## Ca₂PtPdSn₂ [Pmc2₁, no. 26]
ML-r2SCAN results
daylight through a 10 nm film: 35.1 %

## Ti3Be5Zn10 [P3m1]
ML-r2SCAN results
daylight through a 10 nm film: 24.8 %

## Rh₂Ni [Pnma, no. 62]
ML-r2SCAN results
daylight through a 10 nm film: 11.8 %

## Ir₂RhPt₆ [C2/m, no. 12]
ML-r2SCAN results
daylight through a 10 nm film: 13.6 %

## Cu₂TlZn₃ [P4/mmm, no. 123]
ML-r2SCAN results
daylight through a 10 nm film: 20.8 %

## Sr3Co2Si4 [C2/m]
ML-r2SCAN results
daylight through a 10 nm film: 39.6 %

## ordered SrMg₀.₅Zn₂.₅ [Cmcm, no. 63]
ML-r2SCAN results
daylight through a 10 nm film: 33.5 %

## TiCuAs₂ [P4/nmm, no. 129]
ML-r2SCAN results
daylight through a 10 nm film: 18.9 %

## Sr2Fe3CoSi3Ge [I4/mmm]
ML-r2SCAN results
daylight through a 10 nm film: 32.8 %

## InPtMgGa [Pmmm, no. 47]
ML-r2SCAN results
daylight through a 10 nm film: 24.2 %

## ScMgV₂As₂ [I4mm, no. 107]
ML-r2SCAN results
daylight through a 10 nm film: 27.0 %

## Ti₂NbP [Imm2, no. 44]
ML-r2SCAN results
daylight through a 10 nm film: 18.9 %

## AuIn4Zn5 [P4/mmm]
ML-r2SCAN results
daylight through a 10 nm film: 14.5 %

## Ba5In4Rb4 [I4/m]
ML-r2SCAN results
daylight through a 10 nm film: 45.0 %

## Mg₆Sc₂In₁₅Hg₅ [C2/c, no. 15]
ML-r2SCAN results
daylight through a 10 nm film: 14.4 %

## BaCu₂SbN [P4/nmm, no. 129]
ML-r2SCAN results
daylight through a 10 nm film: 57.1 %